Output of a DFT surrogate (not calculations)

PrCrO₄ in #147 was studied in ML-r2SCAN+U, where its average electron effective mass equals 5 m_0. Cu2C4N2H4SI2 in P-1 was studied in ML-r2SCAN+rVV10, where its average electron effective mass equals 4 m_0.